# Output of a DFT surrogate for materials that may not exist (not first-principles results)

We ran ML-r²SCAN on Ba2CoCuSn in P4/mmm and found that its L* value is 74.2.
We ran ML-r²SCAN on AlHfIr2 in P4/mmm and found that its L* value is 72.6.
We ran ML-r²SCAN on Zr2PdIn3Al2 in P3m1 and found that its L* value is 77.1.
We ran ML-r²SCAN on Y2Rh2Sn in P4/mbm and found that its L* value is 78.9.
We ran ML-r²SCAN on As24Ga2Ir11Tc in P4/mmm and found that its L* value is 73.6.
When Ca5YAl4 in P4/mmm is calculated with ML-r²SCAN, the L* value is 80.5.
We ran ML-r²SCAN on Ga4Gd3V4 in Immm and found that its L* value is 77.0.
When SCa3Pt in Pm-3m is calculated with ML-r²SCAN, the L* value is 59.3.